Machine-learning estimates, not calculations

Crystal & Symmetry & Case & Method & Result \\
\hline
wurtzite zinc(II) oxide & P63mc, No. 186 & F in an interstitial position adjacent to a Ca-for-Zn substitution & ML-estimated HSE06 hybrid DFT & binding energy (positive if they attract) (Ca_Zn(0) + F_i(+1) → Ca_Zn–F_i(+1)) 0.4 eV \\
Si2N2O & Cmc21 & Ga on Si's site next to O on N's site & ML-HSE06 hybrid DFT & binding energy (positive if they attract) (Fermi level at the conduction band's bottom) -0.93 eV \\
zinc-blende gallium(III) arsenide & F-43m, No. 216 & Ni in an interstitial position adjacent to an As-on-Ga antisite defect & ML-HSE06 hybrid DFT & binding energy (positive if they attract) (As_Ga(0) + Ni_i(0) → As_Ga–Ni_i(0)) 0.51 eV \\
diamond cubic silicon & Fd-3m, No. 227 & Na in an interstitial position adjacent to Cl in an interstitial position & surrogate HSE06 hybrid DFT & binding energy (positive if they attract) (Cl_i(+1) + Na_i(+1) → Cl_i–Na_i(+2)) -0.06 eV \\
theta-aluminium oxide & C2/m, No. 12 & Ge-for-Al substitution adjacent to an As-for-Al substitution & estimated HSE06 hybrid DFT & binding energy (positive if they attract) (As_Al(+1) + Ge_Al(+1) → As_Al–Ge_Al(+2)) -0.51 eV \\
zinc-blende ZnSe & - & Nb-for-Zn substitution adjacent to a Lu-for-Zn substitution & estimated HSE06 hybrid DFT & binding energy (positive if they attract) (between neutral defects) 0.59 eV \\
baddeleyite-type hafnium dioxide & - & Li in an interstitial position adjacent to an Ag-for-Hf substitution & surrogate HSE06 hybrid DFT & binding energy (positive if they attract) (Fermi level at the conduction band's bottom) 1.07 eV \\
wurtzite aluminum nitride & P63mc, No. 186 & Al self-interstitial adjacent to a Sr-for-Al substitution & ML-predicted HSE06 hybrid DFT & binding energy (positive if they attract) (Sr_Al(-1) + Al_i(-1) → Sr_Al–Al_i(-2)) 0.38 eV \\
rutile stannic oxide & P42/mnm, No. 136 & Be in an interstitial position adjacent to an Al-for-Sn substitution & estimated HSE06 hybrid DFT & binding energy (positive if they attract) (Al_Sn(-1) + Be_i(+2) → Al_Sn–Be_i(+1)) 1.45 eV \\
4H-SiC & P63mc & Cl on C's site next to Cl on Si's site & ML-estimated HSE06 hybrid DFT & binding energy (positive if they attract) (Cl_C(+2) + Cl_Si(0) → Cl_C–Cl_Si(+2)) 3.09 eV \\
cubic scandium(III) oxide & Ia-3, No. 206 & Mo-for-Sc substitution adjacent to a Cl-for-O substitution & estimated HSE06 hybrid DFT & binding energy (positive if they attract) (Cl_O(-1) + Mo_Sc(-1) → Cl_O–Mo_Sc(-2)) 1.59 eV \\
2H-MoS2 & P63/mmc & Mg on Mo's site next to interstitial S & ML-HSE06 hybrid DFT & binding energy (positive if they attract) (Mg_Mo(0) + S_i(+1) → Mg_Mo–S_i(+1)) 2.43 eV \\
HfZrO4 & Pc & F on O's site next to interstitial Na, an ordered alloy & surrogate HSE06 hybrid DFT & binding energy (positive if they attract) (F_O(-1) + Na_i(-1) → F_O–Na_i(-2)) 0.78 eV \\
A-lanthanum(III) oxide & - & Se-for-O substitution adjacent to a P-for-O substitution & ML-estimated HSE06 hybrid DFT & binding energy (positive if they attract) (between neutral defects) 0.66 eV \\
InGaZnO4 (IGZO) & P2/m, No. 10 & Li in an interstitial position adjacent to a Sb-for-Ga substitution, ordered alloy phase & ML-predicted HSE06 hybrid DFT & binding energy (positive if they attract) (Sb_Ga(+2) + Li_i(+1) → Sb_Ga–Li_i(+3)) -0.7 eV \\
cubic aluminum arsenide & - & Zr-for-Al substitution adjacent to a Zr-for-Al substitution & estimated HSE06 hybrid DFT & binding energy (positive if they attract) (between neutral defects) 0.67 eV \\
wurtzite beryllia & P63mc, No. 186 & Cu in an interstitial position adjacent to a W-for-Be substitution & ML-HSE06 hybrid DFT & binding energy (positive if they attract) (W_Be(0) + Cu_i(+1) → W_Be–Cu_i(+1)) 1.23 eV \\
zinc-blende indium(III) phosphide & - & O-for-P substitution adjacent to a Nb-for-In substitution & ML-predicted HSE06 hybrid DFT & binding energy (positive if they attract) (Fermi level at mid-gap) 0.24 eV \\
MgO (magnesia) & Fm-3m, No. 225 & Hf-for-Mg substitution adjacent to a B-for-Mg substitution & ML-estimated HSE06 hybrid DFT & binding energy (positive if they attract) (B_Mg(+1) + Hf_Mg(+1) → B_Mg–Hf_Mg(+2)) 0.53 eV \\
2H-tungsten disulphide & - & K-for-W substitution adjacent to a Ge-for-W substitution & ML-HSE06 hybrid DFT & binding energy (positive if they attract) (Fermi level at the valence band's top) 1.14 eV \\
α-quartz silicon dioxide & - & F in an interstitial position adjacent to a S-for-O substitution & ML-predicted HSE06 hybrid DFT & binding energy (positive if they attract) (Fermi level at mid-gap) 0.57 eV \\
rhombohedral LaAlO3 & R-3c & Ga on Al's site next to Ge on Al's site & ML-estimated HSE06 hybrid DFT & binding energy (positive if they attract) (Ga_Al(0) + Ge_Al(0) → Ga_Al–Ge_Al(0)) 0 eV \\
tetragonal strontium titanium oxide & I4/mcm, No. 140 & Si-for-O substitution adjacent to a Ge-for-Ti substitution & ML-predicted HSE06 hybrid DFT & binding energy (positive if they attract) (between neutral defects) 0.46 eV \\
baddeleyite (zirconium oxide) & - & O self-interstitial adjacent to a Ga-for-Zr substitution & ML-predicted HSE06 hybrid DFT & binding energy (positive if they attract) (Ga_Zr(0) + O_i(+2) → Ga_Zr–O_i(+2)) 1.11 eV \\
C (carbon) & Fd-3m, No. 227 & O in an interstitial position adjacent to a F substitutional & ML-predicted HSE06 hybrid DFT & binding energy (positive if they attract) (F_C(-1) + O_i(0) → F_C–O_i(-1)) 5.52 eV \\
zinc-blende GaP & F-43m & Zn on Ga's site next to interstitial F & ML-estimated HSE06 hybrid DFT & binding energy (positive if they attract) (Zn_Ga(-1) + F_i(-1) → Zn_Ga–F_i(-2)) -0.37 eV \\
cubic yttrium(III) oxide & - & vanadium in an interstitial position adjacent to a Zr-for-Y substitution & estimated HSE06 hybrid DFT & binding energy (positive if they attract) (Fermi level at mid-gap) -0.34 eV \\
ZrSiO4 & I41/amd & La on Zr's site next to S on O's site & ML-predicted HSE06 hybrid DFT & binding energy (positive if they attract) (between neutral defects) 1.45 eV \\
diamond-cubic germanium & Fd-3m, No. 227 & C in an interstitial position adjacent to a Si substitutional & ML-HSE06 hybrid DFT & binding energy (positive if they attract) (Si_Ge(0) + C_i(0) → Si_Ge–C_i(0)) 0.52 eV \\
beta-silicon nitride & P63/m, No. 176 & In-for-Si substitution adjacent to a Hf-for-Si substitution & surrogate HSE06 hybrid DFT & binding energy (positive if they attract) (Hf_Si(-1) + In_Si(-1) → Hf_Si–In_Si(-2)) -0.48 eV \\
zircon-type hafnium orthosilicate & - & Sc-for-Hf substitution adjacent to a C-for-O substitution & ML-estimated HSE06 hybrid DFT & binding energy (positive if they attract) (between neutral defects) 3 eV \\